Estimates for ideal, clean interfaces

{"formula": "rhombohedral Y6WO12 (01-12) covered by CsCl-type NdCd (110)", "xc": "ML-predicted r²SCAN+rVV10", "remark": "this method failed a lab check: work of separation", "work of separation [J/m2]": 1.8}